Estimates, from a fitted model

# ML-estimated modulus of compression [GPa]; ML-estimated highest optical phonon frequency [cm-1]
KBeF3 | 26.8 818
Cr5Au3 | 138 246
KAuCl4O12 | 15.9 1121
Mn0.64Sb0.36O2 | 190 764
K3Dy2Sb3 | 28.0 168
Zn2Ge | 71 188
CePt2 | 159 208
IrGeO4 | 270 831
In0.44Ga0.56PO4 | 76 1206
LaHoS3 | 77 329
NaN (space group Immm) | 31.4 1313
LiErCr4O8 | 184 731
YBe22 | 117 866
P0.02Co0.98 | 189 287
Ni3P2S8 | 28.0 638
hexagonal Ce0.96Li0.04 (space group P6_3/mmc) | 20.7 230
Al0.502Ga0.5Fe0.003HS2 | 32.7 1549
Cd0.11Sr0.89WO4 | 73 926
HgGa8Te4Se9 | 33.9 285
hexagonal CoBi (space group P6_3/mmc) | 109 234
Ge0.06In0.94 | 41.8 132
Hf0.2Zr0.8 | 93 159
Ca2FeH6 | 62 1781
Si0.41Pd0.59Te2 | 38.8 353
KSrPr3IrO8 | 113 694
CsEuCo4As4 | 46.5 302
EuAgP2 (space group P4/nmm) | 63 318
Mo3P2O11 | 100 1099
Al2PdCu5B2 | 153 636
MgYbSi4N7 | 188 1063
Hf2Ga0.75In0.25Sb | 119 245
CeSnTe4 | 33.9 178